README: all listed values are machine-learned estimates of what the stated method would give and should not be cited as calculations or measurements. Some random noise has been added.

The ML-estimated HSE06 data give the association energy (positive = bound) for neutral defects for the S_i-Fe_Si complex in diamond cubic elemental silicon as about 1.31 eV.
The ML-estimated HSE06 prediction for the Eb for neutral defects (positive = bound) of Li on Si's site next to interstitial Ni in diamond cubic Si (Fd-3m) is 2.44 eV.
The binding energy E_b (positive = bound) for neutral defects that ML-estimated HSE06 assigns to the silver-vacancy pair (Ag_In–V_O) in InGaZnO4 (P2/m, #10, ordered arrangement of the alloy atoms) is about 3.3 eV.
If ML-estimated HSE06 is used for the complex formed by Si-site Hf and Si-site Pt in zinc-blende Si0.5Ge0.5 (long-range-ordered alloy), the resulting binding energy (positive if they attract) (between neutral defects) is 0.6 eV.
The ML-estimated HSE06 number for the binding energy (positive if they attract) (between neutral defects) of a Nb–Y defect pair (Nb(i)–Y(Si)) in zinc-blende SiGe (No. 216, an ordered alloy) is 2.04 eV.
In the ML-estimated HSE06 description of Mn substituting for Ge neighboring a vanadium interstitial in zinc blende Si0.5Ge0.5 (alloy with ordered site occupancy), the complex binding energy (energy cost of separating the pair) for neutral pair from neutral constituents is 2.9 eV.
